Neural-network predictions (not simulated directly)

According to ML-r²SCAN+rVV10, Rh2KSb (P4/mmm) has a compression modulus of 51.5 GPa.
According to ML-r2SCAN meta-GGA, CsSc4O4H3F8 (P1) has an estimated band gap Eg of 5.05 eV.
At the ML-r2SCAN meta-GGA level, CuIn3Ti12 (C2) (remark: without LO-TO splitting) shows a highest Γ-point phonon frequency of 284 cm⁻¹.
At the ML-r²SCAN with hybrid band edges level, amorphous Y0.6Lu0.4O1.5 on GaN (remark: a learned potential made the glass; this method failed a lab check) shows an electron barrier height of 1.32 eV.
According to ML-r²SCAN+U, with HSE06's ε∞, SnFeLaSrO6 (Pc) has a static dielectric constant ε0 of 23.5.
According to ML-r²SCAN+D3, a-Te0.69Ge0.13Ga0.12Si0.06 (remark: a learned potential made the glass) has an estimated Eg (without band tails) of 1.00 eV.
According to ML-r²SCAN+rVV10, RhAl31P8As24 (R3m) has an E_form of -0.59 eV atom⁻¹.
According to ML-r²SCAN+rVV10, Fm-3m PbS(111) grown on Fm-3m Cu(110), fit 4 (remark: this method failed a lab check) has a W_sep of 1.37 J m⁻².
At the ML-r2SCAN meta-GGA level, amorphous Si65K35 oxide (remark: a learned potential made the glass) shows a low-frequency dielectric constant of 5.69.
According to ML-r2SCAN meta-GGA, Pd8MnTe2 (C2/m) has an E_form of -0.29 eV atom⁻¹.
At the ML-r2SCAN meta-GGA level, MnMg6Se8 (Fm-3m) shows a mh of 0.95 mₑ.
According to ML-r2SCAN meta-GGA, neutral v_{N} in Zr5ThN8 (P4332) (at the N-rich extreme) has a ΔEf of 2.75 eV.